Estimates for ideal, clean interfaces

Q: What does estimated r²SCAN+rVV10 give for fcc Au(110) grown on rhombohedral BaTiO3(11-20) (remark: this method failed a lab check: work of separation)?
A: The work of separation per unit area is 0.9 J/m².

Task: estimate the estimated r²SCAN+rVV10 result for monoclinic Nb2Se(100) grown on tetragonal ZnF2(110) (remark: this method failed a lab check: work of separation).
Answer: work of separation per unit area 0.92 J/m²

Task: estimate the estimated r²SCAN+rVV10 result for I4/mcm Co2B(101) on I4/mmm Ca4Bi2O(001) (remark: this method failed a lab check: work of separation).
Answer: work of separation per unit area 1.56 J/m²

Task: estimate the estimated r²SCAN+rVV10 result for P213 RhSi(110) on Pm-3m LaMg(110).
Answer: work of separation per unit area 2.8 J/m²

Task: estimate the estimated r²SCAN+rVV10 result for β-Mo2N(001) grown on cubic HfO2(111) (remark: this method failed a lab check: work of separation).
Answer: work of separation per unit area 1.89 J/m²

Q: What does estimated r²SCAN+rVV10 give for Pm-3m YPt3(110) on P63/mmc InGaO3(11-20) (remark: this method failed a lab check: work of separation)?
A: The work of separation per unit area is 2.23 J/m².

Task: estimate the estimated r²SCAN+rVV10 result for cubic ZrRh3(100) grown on cubic ScPtSb(100) (remark: this method failed a lab check: work of separation).
Answer: work of separation per unit area 3.08 J/m²

Q: What does estimated r²SCAN+rVV10 give for hexagonal WN(10-10) grown on cubic LaCd(111)?
A: The work of separation per unit area is 2.15 J/m².

Q: What does estimated r²SCAN+rVV10 give for tetragonal Cu2CdGeSe4(001) grown on orthorhombic SiSe2(010)?
A: The work of separation per unit area is 0.38 J/m².

Q: What does estimated r²SCAN+rVV10 give for rock-salt PaN(111) grown on rhombohedral Y2C(0001)?
A: The work of separation per unit area is 2.92 J/m².

Task: estimate the estimated r²SCAN+rVV10 result for Fm-3m InTe(100) on Fdd2 Sr3P4(100) (remark: this method failed a lab check: work of separation).
Answer: work of separation per unit area 0.95 J/m²

Q: What does estimated r²SCAN+rVV10 give for hexagonal YCu5(10-10) grown on wurtzite CuI(10-10) (remark: this method failed a lab check: work of separation)?
A: The work of separation per unit area is 1.33 J/m².

Q: What does estimated r²SCAN+rVV10 give for the Ca-terminated CaZrO3(010) (orthorhombic perovskite structure)/Al(001) interface (remark: this method failed a lab check: a work of adhesion's change between two substrates)?
A: The interface separation energy is 1.23 J/m².

Task: estimate the estimated r²SCAN+rVV10 result for orthorhombic Ti9Se2(100) grown on D03 LaMg3(110).
Answer: work of separation per unit area 2.34 J/m²

Q: What does estimated r²SCAN+rVV10 give for tetragonal CuAl2(110) grown on tetragonal Ca3BN3(110) (remark: this method failed a lab check: work of separation)?
A: The work of separation per unit area is 1.9 J/m².

Q: What does estimated r²SCAN+rVV10 give for fcc Rh(100) grown on tetragonal Ba2CaWO6(001) (remark: this method failed a lab check: work of separation)?
A: The work of separation per unit area is 1.56 J/m².